Machine-learning estimates, not calculations

{"compound": "VN (100)/Ir₃Si (001) junction", "method": "estimated r²SCAN+rVV10", "work of separation per unit area [J m-2]": 2.78}
{"compound": "Fm-3m Al(110) on Pm-3m NdCd(100)", "method": "estimated r²SCAN+rVV10", "work of separation per unit area [J m-2]": 2.29}
{"compound": "TaB₂ (101̄1)/FeSe₂ (101) junction", "method": "estimated r²SCAN+rVV10", "remark": "this method failed a lab check: work of separation", "work of separation per unit area [J m-2]": 1.17}
{"compound": "Co₂MnAl (110)/NaHF₂ (011̄2) junction", "method": "estimated r²SCAN+rVV10", "remark": "this method failed a lab check: work of separation", "work of separation per unit area [J m-2]": 0.49}
{"compound": "P63/mmc ScTe(10-13) on C2/m Ni3Sn4(001)", "method": "estimated r²SCAN+rVV10", "work of separation per unit area [J m-2]": 1.85}
{"compound": "ScB₂ (112̄0)/W₂C (010) junction", "method": "estimated r²SCAN+rVV10", "work of separation per unit area [J m-2]": 4.83}
{"compound": "Lu (101̄1)/TaSe₃ (001) junction", "method": "estimated r²SCAN+rVV10", "work of separation per unit area [J m-2]": 2.83}
{"compound": "Au(111) on Si-ended W5Si3(110) (W5Si3 structure)", "method": "estimated r²SCAN+rVV10", "remark": "this method has passed no lab check, and failed one on pairs that react", "interface separation energy [J m-2]": 2.28}